Estimated by a model fitted to DFT

[ML-predicted HSE06 hybrid DFT] 4H-SiC in P63mc, Ag on Si's site next to Si on C's site (remark: shallow levels aren't counted): (1-/2-) thermodynamic transition level above the valence band edge = 2.26 eV
[estimated HSE06 hybrid DFT] alpha-quartz silicon(IV) oxide, Al_{Si}–O_{i}: association energy (positive means attraction) for E_F = E_v + E_g/2 = 0.21 eV
[ML-estimated HSE06 hybrid DFT] β-gallium sesquioxide in C2/m, monoclinic, V_{Ga}-mediated Nb_{Ga} diffusion, -1 charge state: migration barrier = 2.71 eV
[estimated HSE06 hybrid DFT] Si2N2O in Cmc21, Pt migration by the interstitial mechanism, orthorhombic, charge +2: migration barrier = 0.99 eV